Calculated results with some random noise added

At the approximate DFT-r2SCAN level, titanium hopping between interstitial positions in rhombohedral lanthanum aluminate (+2 charge state) (remark: At the highest saddle the closed shell isn't the lowest electronic state; If the spin changes on the way, to 2 unpaired electrons, the barrier in r2SCAN could be as low as 0.64 eV; If the spin changes on the way, to 2 unpaired electrons, the barrier in HSE06 could be as low as 0.59 eV) shows a ΔEm ([1 2 -1] direction) of 1.4 eV.
According to approximate DFT-HSE06, a nearest-neighbor As_Si–C_Si pair in alpha-quartz silica (remark: the host may rearrange around As_Si–C_Si(-1)) has a (−/+) level relative to the valence band maximum of 4.13 eV.
At the approximate DFT-r2SCAN level, Cu migration by the interstitial mechanism in Al2O3 in R-3c (corundum, charge +1) shows a ΔEm for migration in the (0 0 1) plane of 2.19 eV.
According to approximate DFT-HSE06, a nearest-neighbor N_O–N_O pair in bixbyite yttrium oxide has an association energy (energy released on pairing) for N_O^{0} + N_O^{2+} → (N_O–N_O)^{2+} of 4.33 eV.